These calculated values have been blurred a little, so none is exact

At the approximate HSE06 level, the As–S complex (As_N–S_N) in gallium mononitride shows an E_bind (energy released on pairing) for EF at midgap of -0.22 eV.
At the approximate HSE06 level, S on O's site next to interstitial K in alpha-quartz SiO2 (P3221) (remark: the host may rearrange around S_O–K_i(0)) shows an E_bind (energy released on pairing) for neutral defects of -0.11 eV.
At the approximate HSE06 level, the Bi–vacancy pair (Bi_Si–Va_Si) in elemental silicon shows an E_bind (energy released on pairing) for (Bi_Si–Va_Si)^{•} formed from Bi_Si^{•} + Va_Si^{×} of 1.42 eV.
According to approximate HSE06, the F–Ti complex (F_O–Ti_Ga) in beta-gallia (C2/m) has an E_bind (energy released on pairing) for EF at the CBM of -0.09 eV.
At the approximate HSE06 level, the H–O complex (H_i–O_i) in A-lanthanum(III) oxide shows an E_bind (energy released on pairing) for (H_i–O_i)^{•} formed from H_i^{•} + O_i^{×} of -0.42 eV.
According to approximate HSE06, the Si–Zr complex (Si_Hf–Zr_Hf) in monoclinic hafnium dioxide (P21/c) (remark: some electrons of Si_Hf–Zr_Hf(-2) may be the host's own; some electrons of Si_Hf(-2) may be the host's own) has an E_bind (energy released on pairing) for (Si_Hf–Zr_Hf)′′ formed from Si_Hf′′ + Zr_Hf^{×} of 0.1 eV.
According to approximate HSE06, the vacancy–H complex (Va_Ge–H_i) in zincblende Si0.5Ge0.5 (an ordered alloy) (remark: v_Ge–H_i(-1) can rearrange into a lower defect; v_Ge(0) can rearrange into a lower defect) has an E_bind (energy released on pairing) for (Va_Ge–H_i)′ formed from Va_Ge^{×} + H_i′ of 2.15 eV.
According to approximate HSE06, C on O's site next to Zr on Al's site in α-Al2O3 (R-3c) has an E_bind (energy released on pairing) for (C_O–Zr_Al)^{••} formed from C_O^{•} + Zr_Al^{•} of 0.05 eV.
At the approximate HSE06 level, Ge on Al's site next to Hf on Al's site in wurtzite AlN (P63mc) shows an E_bind (energy released on pairing) for (Ge_Al–Hf_Al)′′ formed from Ge_Al′ + Hf_Al′ of 1.9 eV.
At the approximate HSE06 level, the La–Ti complex (La_Hf–Ti_Hf) in ordered Hf0.5Zr0.5O2 (Pc) (an ordered alloy) shows an E_bind (energy released on pairing) for (La_Hf–Ti_Hf)′′′ formed from La_Hf′ + Ti_Hf′′ of -0.28 eV.
According to approximate HSE06, B on Si's site next to Ge on Si's site in 4H-SiC (P63mc) has an E_bind (energy released on pairing) for neutral defects of -0.09 eV.
At the approximate HSE06 level, the Al–Si complex (Al_Zr–Si_Zr) in monoclinic zirconium oxide (P21/c) shows an E_bind (energy released on pairing) for neutral defects of 0.56 eV.
According to approximate HSE06, the Li–vacancy complex (Li_Zn–Va_Zn) in zinc monoxide (remark: Li_Zn probably holds its hole too weakly here) has an E_bind (energy released on pairing) for (Li_Zn–Va_Zn)′ formed from Li_Zn′ + Va_Zn^{×} of 0.26 eV.
According to approximate HSE06, the Ge–Si complex (Ge_Si–Si_N) in beta-trisilicon tetranitride (remark: some electrons of Ge_Si–Si_N(-3) may be the host's own; Ge_Si–Si_N can rearrange into a lower defect) has an E_bind (energy released on pairing) for (Ge_Si–Si_N)′′′ formed from Ge_Si′′ + Si_N′ of 0.99 eV.
According to approximate HSE06, the Hf–vacancy complex (Hf_In–Va_O) in bixbyite indium sesquioxide (Ia-3) has an E_bind (energy released on pairing) for (Hf_In–Va_O)^{•••} formed from Hf_In^{•} + Va_O^{••} of -0.8 eV.